Rough figures, taken from calculations and perturbed at random

| crystal | symmetry | case | theory | remark | result |
|---|---|---|---|---|---|
| β-Ga2O3 | - | N at a site normally held by O and C at a site normally held by O on neighbouring sites | approximate HSE06 | C_O–N_O(+4) may not be converged; the host may rearrange around C_O–N_O(+4) | energy released by the reaction C_O(+4) + N_O(0) → C_O–N_O(+4) 0.49 eV |
| α-quartz SiO2 | - | interstitial H next to an interstitial H atom | approximate HSE06 | the host may rearrange around H_i–H_i(-2) | complex binding energy for total charge -2 -0.63 eV |
| HfSiO4 | I41/amd | complex of a La_Hf substitution and a hydrogen interstitial | approximate HSE06 | - | binding energy of the complex formed via La_Hf(+1) + H_i(+1) → La_Hf–H_i(+2) 0.36 eV |
| zinc-blende InP | - | Se on P's site next to Zn on In's site | approximate HSE06 | - | binding energy (positive if they attract) (Fermi level at mid-gap) 0.59 eV |
| baddeleyite-type HfO2 | - | C_O-S_O pair | approximate HSE06 | C_O–S_O(+4) may not be converged; a level of C_O–S_O may be missing | binding energy of the complex formed via C_O(+4) + S_O(0) → C_O–S_O(+4) 0.66 eV |
| α-Al2O3 | - | Ge on Al's site next to La on Al's site | approximate HSE06 | - | binding energy associated with Ge_Al(+1) + La_Al(0) → Ge_Al–La_Al(+1) 0.6 eV |
| diamond cubic Si | Fd-3m | B substituting for Si in the first coordination shell of an extra Cu atom between lattice sites | approximate HSE06 | - | binding energy at E_F = the valence band's top 0.42 eV |
| Cu2O | Pn-3m | vacant O site next to the Na_Cu substitutional defect | approximate HSE06 | - | binding energy at E_F = mid-gap -0.19 eV |
| bixbyite In2O3 | - | complex of Mo at an In site and interstitial H | approximate HSE06 | - | complex binding energy, Mo_In(+3) + H_i(+1) → Mo_In–H_i(+4) -0.6 eV |
| diamond-cubic Ge | - | Sn on Ge's site next to interstitial Li | approximate HSE06 | - | binding energy with pair and constituents neutral -0.34 eV |
| h-BN | - | nearest-neighbor pair of carbon in place of one nitrogen atom and carbon in place of one nitrogen atom | approximate HSE06 | - | binding energy for E_F pinned at the conduction band's bottom -1.54 eV |
| rhombohedral LaAlO3 | - | complex of F substituting for O and Mg at an Al site | approximate HSE06 | - | binding energy evaluated at the valence band's top 0.19 eV |
| 2H-MoS2 | - | Nb on the Mo sublattice directly beside the Cl-on-S substitution | approximate HSE06 | - | binding energy (positive if they attract) (Cl_S(0) + Nb_Mo(-1) → Cl_S–Nb_Mo(-1)) -0.36 eV |
| zircon, ZrSiO4 | - | complex of P in place of one Si atom and Y in place of one Zr atom | approximate HSE06 | - | neutral-state association energy 6.41 eV |
| tetragonal SrTiO3 | I4/mcm | Mg_Ti-Nb_Ti pair | approximate HSE06 | sensitive to the host's soft mode; the perfect host can distort, which the reference lacks; the host may rearrange around Mg_Ti–Nb_Ti(+1); the host may rearrange around Mg_Ti(0) | stabilization energy of the pair in Mg_Ti(0) + Nb_Ti(+1) → Mg_Ti–Nb_Ti(+1) -0.45 eV |
| w-AlN | - | missing Al atom beside a Mg_Al substitution | approximate HSE06 | Mg_Al–v_Al(+2) can rearrange into a lower defect; the host may rearrange around Mg_Al–v_Al(+2); Mg_Al–v_Al can rearrange into a lower defect; v_Al can rearrange into a lower defect | binding energy evaluated at the valence band's top 0.44 eV |
| InGaZnO4 | P2/m | Al at a Zn site paired with an O vacancy, an ordered alloy | approximate HSE06 | - | binding energy (positive if they attract) (Al_Zn(+1) + v_O(0) → Al_Zn–v_O(+1)) -0.63 eV |
| HfZrO4 | Pc | complex of substitutional F on the O site and the Ti-on-Hf substitution at nearest-neighbour separation, an ordered alloy | approximate HSE06 | - | binding energy (positive if they attract) (F_O(+1) + Ti_Hf(-2) → F_O–Ti_Hf(-1)) 0.55 eV |
| fluorite CaF2 | - | single F interstitial and an interstitial H atom on neighbouring sites | approximate HSE06 | - | pair binding energy for a Fermi level at the conduction band's bottom -0.18 eV |
| rock-salt MgO | - | nearest-neighbour configuration of the B_Mg substitutional defect and the Al_Mg substitutional defect | approximate HSE06 | Al_Mg–B_Mg can rearrange into a lower defect | binding energy for all-neutral constituents 1.04 eV |
| bixbyite Sc2O3 | - | nearest-neighbour pair of the Zr_Sc substitutional defect and F at a site normally held by O | approximate HSE06 | - | energy lowering upon pairing, F_O(+1) + Zr_Sc(0) → F_O–Zr_Sc(+1) 0.15 eV |
| wurtzite GaN | - | Ge on Ga's site next to In on Ga's site | approximate HSE06 | - | binding energy (Fermi level at the valence band's top) -0.51 eV |
| β-Si3N4 | - | Ge on the Si site paired with Ti on the Si site | approximate HSE06 | Ge_Si–Ti_Si(-3) has rearranged away from the named sites; some electrons of Ge_Si–Ti_Si(-3) may be the host's own | fixed-charge binding energy (q = -3) -0.02 eV |
| 4H-SiC | P63mc | beryllium replacing a silicon atom next to fluorine in place of one carbon atom | approximate HSE06 | - | binding energy for all-neutral constituents 6.03 eV |
| monoclinic ZrO2 | - | nearest-neighbor pair of a F atom at an interstitial site and Ti at a Zr site | approximate HSE06 | Ti_Zr–F_i can rearrange into a lower defect; F_i can rearrange into a lower defect | binding energy of the complex formed via Ti_Zr(0) + F_i(-1) → Ti_Zr–F_i(-1) 0.28 eV |
| diamond (C) | - | Be on C's site next to O on C's site | approximate HSE06 | - | energy gain upon Be_C(-1) + O_C(0) → Be_C–O_C(-1) 4.91 eV |
| wurtzite ZnO | P63mc | V_O defect paired with In substituting for Zn at nearest-neighbour distance | approximate HSE06 | - | binding energy (positive if they attract) (Fermi level at mid-gap) -0.02 eV |
| α-SnO | P4/nmm | extra, interstitial hydrogen atom beside a missing tin atom | approximate HSE06 | - | complex binding energy for total charge -1 1.64 eV |
| A-La2O3 | - | F_O-Hf_La complex | approximate HSE06 | - | Fermi-level-dependent binding energy at mid-gap 0.19 eV |